Predictions of a model fitted to DFT for possibly hypothetical materials

When Cd3Ga on amorphous ZrO2 with 2 O/nm² between them is calculated with ML-r²SCAN (remark: a learned potential made the glass), the unrelaxed work of adhesion is 1.94 J m-2.
When a Tc gate electrode on HfSiO4 is calculated with ML-r²SCAN (remark: a learned potential made the glass), the unrelaxed work of adhesion is 1.58 J m-2.